{"formula": "CdMoO8RaTe", "sg": "#204", "xc": "ML-DFT-r2SCAN", "remark": "without LO-TO splitting", "highest zone-center phonon frequency [cm⁻¹]": 826}
{"formula": "cesium gallium molybdenum oxide CsGaMo2O8", "sg": "#194", "xc": "ML-r²SCAN+U", "remark": "without LO-TO splitting", "highest zone-center phonon frequency [cm⁻¹]": 1012}
{"formula": "BiGaS2Se", "sg": "#11", "xc": "ML-r²SCAN+rVV10", "remark": "without LO-TO splitting", "highest zone-center phonon frequency [cm⁻¹]": 360}
{"formula": "PoTe3V4", "sg": "#25", "xc": "ML-r²SCAN+rVV10", "remark": "without LO-TO splitting", "highest zone-center phonon frequency [cm⁻¹]": 243}